A fitted model's guesses for known or invented materials (not simulated directly):

a-SiO2/(Mg,Zr)Ox/a-HfO2 (Mg:Zr = 50:50 in the interlayer) by ML-r2SCAN (remark: a learned potential made the glass; this method failed a lab check; the HfO2 is largely crystalline) -> Vt shift -0.19 V
a-SiO2/(Lu,Ti)Ox/a-HfO2 (Lu:Ti = 50:50 in the interlayer) by ML-r2SCAN (remark: a learned potential made the glass; this method failed a lab check; the HfO2 is largely crystalline) -> Vt shift -0.09 V
a-SiO2/(Ti,Po)Ox/a-HfO2 (Ti:Po = 75:25 in the interlayer) by ML-r2SCAN (remark: a learned potential made the glass; this method failed a lab check; the HfO2 is largely crystalline) -> Vt shift -0.57 V
a-SiO2/(Dy,Y)Ox/a-HfO2 (Dy:Y = 75:25 in the interlayer) by ML-r2SCAN (remark: a learned potential made the glass; this method failed a lab check; the HfO2 is largely crystalline) -> Vt shift -0.39 V
a-SiO2/(Ca,Ge)Ox/a-HfO2 (Ca:Ge = 50:50 in the interlayer) by ML-r2SCAN (remark: a learned potential made the glass; this method failed a lab check; the HfO2 is largely crystalline) -> Vt shift -0.47 V
amorphous SiO2/HfO2 with an oxide layer of 75% Ga and 25% Rb by ML-r2SCAN (remark: a learned potential made the glass; this method failed a lab check; the HfO2 is largely crystalline) -> Vt shift -0.56 V
a-SiO2/(P,Nb)Ox/a-HfO2 (P:Nb = 50:50 in the interlayer) by ML-r2SCAN (remark: a learned potential made the glass; this method failed a lab check; the HfO2 is largely crystalline) -> Vt shift -0.39 V
amorphous SiO2/HfO2 with an oxide layer of 50% Ce and 50% Ca by ML-r2SCAN (remark: a learned potential made the glass; this method failed a lab check; the HfO2 is largely crystalline) -> Vt shift -0.63 V